Estimates, from a fitted model

# ML-estimated thermal conductivity [W/(cm K)]; ML-estimated formation enthalpy [eV/atom]; ML-estimated average volume per atom [Å³/atom]
Pb₃Rb₁₂Se₂Cl₂₆ | 0.00365 -1.61 31.8
Ir₅Sc₂Y | 0.139 -0.75 16.74
SnCdSb₂ | 0.0341 -0.05 33.9
Li₃Na₂AsSe₄ | 0.0091 -1.03 22.1
Ca₂.₉₅₈Mn₀.₀₀₃Fe₀.₀₅₀₅Tl₀.₀₄₈₅Al₁.₉₄Si₃O₁₂ | 0.072 -3.41 10.39
CaH₁₀Se₂O₈ | 0.0100 -1.13 10.62
Cu₀.₀₉₃₅K₀.₄₅₆₅Ag₀.₄InTe₂ | 0.0052 -0.53 33.3
MnBO₃ | 0.109 -2.38 9.08
BaP₃ | 0.0196 -0.79 24.8
Hf2Fe12P7 | 0.0364 -0.66 11.86
MgTm₀.₀₀₁Mo₀.₉₉₉O₄ | 0.0270 -2.42 13.48
TaAgP2S6 | 0.0183 -0.52 21.1
Al₅Bi₃O₁₂ (Ia3̄d, cubic) | 0.053 -2.59 11.93
Mg₀.₁₂Be₀.₀₄Zn₀.₈₄Se₀.₉₆S₀.₀₄ | 0.0348 -0.94 22.7
Mn₃Te₃Cl₅ | 0.0103 -0.98 26.3
HfNa₄O₄ | 0.0277 -2.44 14.61
Na2TlCl3 | 0.0079 -1.71 25.9
NdCuSeO | 0.0222 -2.16 17.50
PtCaTeO₆ (P3̄1c, trigonal) | 0.061 -1.63 12.93
Ni₃Zr₃As₄ | 0.0445 -0.94 15.79
Be₀.₆Zn₀.₄Se (F4̄3m, cubic) | 0.103 -0.89 19.11
TbSr₄B₃O₁₀ | 0.0150 -3.25 13.66
CuZnTe2 | 0.129 -0.33 26.2
CuAsSeO | 0.0134 -0.60 15.86